Task: estimate the ML-r2SCAN+rVV10 result for glassy magnesium tantalum zirconium oxide (Ta/(Mg+Ta+Zr) = 0.28, Zr/(Mg+Ta+Zr) = 0.16) (remark: a learned potential made the glass).
Answer: dens. 5.60 g/cm^3

Q: What does ML-r2SCAN+rVV10 give for TiAl(101) deposited on V₂C(111) (remark: this method failed a lab check)?
A: The work of separation is 3.71 J/m^2.